Surrogate-model predictions

Crystal; Theory; Remark; Work of separation [J m-2]
Zn(0001)/NbSi₂(0001) (C40 type) interface; estimated r2SCAN+rVV10; this method has passed no lab check, and failed one on pairs that react; 2.17
hexagonal Nb₂AlC(101̄0) covered by delafossite PtCoO₂(011̄2); estimated r2SCAN+rVV10; -; 2.27
hexagonal AuSn(101̄0) covered by tetragonal PdHg(110); estimated r2SCAN+rVV10; -; 1.5
tetragonal WB(001) covered by hexagonal Ti(101̄0); estimated r2SCAN+rVV10; -; 5.22
orthorhombic InS(100) covered by rhombohedral MoB₂(101̄4); estimated r2SCAN+rVV10; this method failed a lab check: work of separation; 1.16
fcc Ag(100) covered by marcasite-type CuSe₂(101); estimated r2SCAN+rVV10; -; 1.31
bcc Mo(111) covered by cubic FeRh(110); estimated r2SCAN+rVV10; -; 4.14
orthorhombic GeS(100) covered by orthorhombic PdGe(111); estimated r2SCAN+rVV10; this method failed a lab check: work of separation; 0.99
Pm-3m Ni3Ge(110) on Pbam Y4C5(010); estimated r2SCAN+rVV10; -; 4.53
Fd-3m Bi2Ru2O7(111) on Fm-3m PbSe(111); estimated r2SCAN+rVV10; this method failed a lab check: work of separation; 0.63
Pm-3n V3Sb(100) on P63/mmc NbSe2(0001); estimated r2SCAN+rVV10; -; 2.03
orthorhombic Ca₃AsN(100) covered by B2 TbMg(100); estimated r2SCAN+rVV10; this method failed a lab check: work of separation; 1.41